Learned estimates of DFT results for known or invented materials:

Crystal  Functional  Remark  Ideal work of separation [J/m2]
BiF3(010) [Pnma]/Pb(100) [Fm-3m] junction  ML-r2SCAN+rVV10  this method failed a lab check  0.44
CdZnTe2(100) [P-4m2] [zincblende (110)]/Sr3GeO(100) [Pnma] junction  ML-r2SCAN+rVV10  this method failed a lab check  1.25
Fm-3m Ag(100) on P2/c ZnWO4(010)  ML-r2SCAN+rVV10  this method failed a lab check  0.72
B4C(010) [Cm]/MgAl2C2(0001) [P-3m1] junction  ML-r2SCAN+rVV10  this method failed a lab check  2.59